Estimated by a model fitted to DFT

4H-SiC (space group P63mc, no. 186), O_C–Sc_C pair / surrogate HSE06 / complex binding energy (energy released on pairing) for O_C•• + Sc_C• -> (O_C–Sc_C)••• 0.32 eV
wurtzite GaN (space group P63mc), F on N's site next to interstitial O / ML-estimated HSE06 / complex binding energy (energy released on pairing) for F_N•• + O_i× -> (F_N–O_i)•• 0.68 eV
zinc-blende SiGe (space group F-43m), O on Ge's site next to interstitial O, an ordered alloy / surrogate HSE06 / complex binding energy (energy released on pairing) for O_Ge•• + O_i× -> (O_Ge–O_i)•• 1.01 eV
HfO2 (space group Pca21, no. 29), B_Hf–Fe_i pair / ML-estimated HSE06 / complex binding energy (energy released on pairing) for Fermi level at the host's own trapped hole's level 1.43 eV
corundum (Al2O3), Fe_Al–S_O pair / ML-HSE06 / complex binding energy (energy released on pairing) for Fermi level at the valence band maximum -0.42 eV
wurtzite BeO, Ca_Be–Hf_Be pair / estimated HSE06 / complex binding energy (energy released on pairing) for neutral pair from neutral constituents 0.72 eV
bixbyite In2O3 (space group Ia-3), Ca on In's site next to La on In's site / estimated HSE06 / complex binding energy (energy released on pairing) for Ca_In× + La_In× -> (Ca_In–La_In)× 0.34 eV
zinc-blende ZnS (space group F-43m, no. 216), Ga_Zn–Ti_Zn pair / surrogate HSE06 / complex binding energy (energy released on pairing) for Ga_Zn• + Ti_Zn•• -> (Ga_Zn–Ti_Zn)••• -0.74 eV
GaAs, Be_Ga–Re_Ga pair / ML-estimated HSE06 / complex binding energy (energy released on pairing) for neutral pair from neutral constituents 0.94 eV
AlN, Mn_Al–Zr_Al pair / estimated HSE06 / complex binding energy (energy released on pairing) for neutral pair from neutral constituents 3.06 eV
monoclinic ZrO2, Nb_Zr–Ta_Zr pair / estimated HSE06 / complex binding energy (energy released on pairing) for Fermi level at the host's own trapped hole's level -0.1 eV
Si, As_Si–Pd_Si pair / ML-HSE06 / complex binding energy (energy released on pairing) for As_Si• + Pd_Si′ -> (As_Si–Pd_Si)× 0.77 eV
alpha-quartz SiO2 (space group P3221), Ca on Si's site next to Lu on Si's site / estimated HSE06 / complex binding energy (energy released on pairing) for neutral pair from neutral constituents 2.3 eV
wurtzite ZnO (space group P63mc), Ag on Zn's site next to Ta on Zn's site / estimated HSE06 / complex binding energy (energy released on pairing) for Fermi level at the conduction band minimum 0.76 eV
rutile GeO2 (space group P42/mnm, no. 136), V_Ge–V_Ge pair / estimated HSE06 / complex binding energy (energy released on pairing) for V_Ge′ + V_Ge′ -> (V_Ge–V_Ge)′′ 1.64 eV
ZrHfO4 (space group Pc, no. 7), Sr_Hf–Mn_i pair, ordered alloy / ML-HSE06 / complex binding energy (energy released on pairing) for Sr_Hf′ + Mn_i•••• -> (Sr_Hf–Mn_i)••• 1.98 eV